K3Sr2NpSe2S8 (C2/m, No. 12) by ML-r2SCAN and r2SCAN+rVV10 → optical permittivity ε_opt 5.20
Al0.3125Ga0.6875As/In0.125Al0.3125Ga0.5625As0.6875P0.3125 on AlAs(001) by ML-HSE06 + SOC (remark: this method failed a lab check) → VBO (Al0.3125Ga0.6875As − In0.125Al0.3125Ga0.5625As0.6875P0.3125) 0.11 eV
Cu12Zn3Ga (P4/mmm, No. 123) by ML-PBEsol + SOC → resistivity ρ at 300 K 4.27 uOhm cm
LiBe4P3 (I4mm, No. 107), (105) surface, from the bulk band edges by ML-hybrid DFT (HSE06) → ionisation energy 4.69 eV
Ag2Se (I4132, No. 214) by ML-DFT (r2SCAN) → bulk elastic modulus 53 GPa
Hg0.375Mg0.625Se/In0.5Al0.5As0.625Sb0.375 on GaSb(001) by ML-HSE06 + SOC (remark: this method failed a lab check) → CBO (In0.5Al0.5As0.625Sb0.375 − Hg0.375Mg0.625Se) 0.41 eV
HfZn2Ga2 (Cmcm, No. 63) by ML-DFT (r2SCAN) → enthalpy of formation -0.30 eV atom⁻¹
Ca2MnSb2 (Pnma, No. 62), (100) surface, from the bulk band edges by ML-hybrid DFT (HSE06) → ionisation energy 4.10 eV
Zr-Hf-O-N glass (cation ratio Zr:Hf = 54:46, N/(N+O) = 0.43) by ML-r2SCAN+rVV10 (remark: a learned potential made the glass) → formation energy E_f -2.79 eV atom⁻¹
Bi2Se2S (P63mc, No. 186), (11-20) surface by ML-r2SCAN+rVV10 → γ_surf 0.57 J m⁻²
BaRhAl4Ge2 (P4/mmm, No. 123), (101) surface by ML-DFT (r2SCAN) → WF 2.90 eV
Sc(10-10)/α-In2Se3 monolayer (tetrahedral In down) junction by ML-r2SCAN+rVV10 → energy per unit area to separate the interface into unrelaxed slabs 6.47 J m⁻²
AgZnSiPSe2 (I-42d, No. 122), (110) surface by ML-r2SCAN+rVV10 → γ_surf 0.64 J m⁻²
crystalline ZnAlN2/a-Al2O3 stack, with 4.5 interfacial O atoms per nm² by ML-DFT (r2SCAN) (remark: a learned potential made the glass; this method failed a lab check) → effective work function 4.62 eV
Y(0001) on KBr(001) (rock salt structure) by ML-r2SCAN+rVV10 with HSE06 band edges → electron barrier height 0.86 eV
Zr2CO2 (P21/m) by ML-r2SCAN+rVV10 → estimated band gap 0.00 eV
Hf2Zr3Si5 (R-3m, No. 166) by ML-r2SCAN+rVV10 → estimated band gap 0.00 eV
In0.5Al0.5As/GaAs0.625P0.375 on InP(001) by ML-HSE06 + SOC (remark: this method failed a lab check) → VBO (In0.5Al0.5As − GaAs0.625P0.375) -0.38 eV
YRh on a Ga2AsP(001) substrate by ML-DFT (r2SCAN) → energy per unit interface area -0.37 J m⁻²
Ca3W on amorphous ZrO2 by ML-DFT (r2SCAN) (remark: a learned potential made the glass) → work per unit area to separate the interface without relaxation 3.43 J m⁻²
TlAc3S5 (C2/m, No. 12) by ML-DFT (r2SCAN) → ε_s 21.5
Ba2InGe (Amm2, No. 38) by ML-DFT (r2SCAN) → ω_p 1.76 eV
Cu2ZnGeS4 (Pmn21, No. 31), neutral Cu vacancy, Cu-rich by ML-DFT (r2SCAN) → formation energy 0.48 eV
Li2Al6FeTe5As5 (P-1, No. 2) by ML-r2SCANh → enthalpy of formation -0.57 eV atom⁻¹
amorphous Co82Al6W8Bi4 by ML-DFT (r2SCAN) (remark: a learned potential made the glass; the modulus is about 15% above a fully relaxed glass's) → tensile modulus 148 GPa
AlSrLaScOx glass (Al:Sr:La:Sc = 53:30:9:8) by an ML model of a learned potential → density ρ 3.82 g cm⁻³
Os(0001) coating on rutile-structured GeO2(100) by ML-r2SCAN+rVV10 with HSE06 band edges → electron barrier height 0.76 eV
La6In2N (Fm-3m, No. 225), (110) surface by ML-DFT (r2SCAN) → WF 2.75 eV
Zn2V2O7 (C2/m) by ML-r2SCAN+U+rVV10 → enthalpy of formation -2.13 eV atom⁻¹
Hf2W4Co6Si (R-3m, No. 166), (11-20) surface by ML-RPBE → DFT-RPBE adsorption energy E_ads of Cl -2.11 eV
Hf(CO3)2 (P-1), interstitial O, in the growth that favours it most by ML-r2SCAN with HSE06 band edges (remark: further charges may be stable) → formation energy with the Fermi level at midgap 2.22 eV
TbCr3AgAs7S2 (Pm, No. 6) by ML-DFT (r2SCAN) (remark: 4f levels left out) → estimated band gap 0.00 eV